Surrogate-model predictions

When a nearest-neighbor pair of a H_i interstitial and a Ba_Zr substitution in monoclinic ZrO2 is calculated with estimated HSE06 (remark: shallow levels aren't counted), the +2/+1 level below the conduction band minimum is 4.69 eV. We ran estimated HSE06 on the Sc_Si-Cl_i pair in 4H-SiC (remark: shallow levels aren't counted) and found that its distance of the 0/-2 level below the conduction band is 0.33 eV. When the Y-on-Be substitution with Sc on the Be sublattice as its nearest neighbour in wurtzite BeO is calculated with ML-HSE06 (remark: shallow levels aren't counted), the position of the +2/0 level above the VBM is 6.77 eV. We ran surrogate HSE06 on C substituting for O as a nearest neighbour of the Cd_Ga substitutional defect in β-Ga2O3 (remark: shallow levels aren't counted) and found that its energy of the +1/0 transition above the valence band top is 2.88 eV.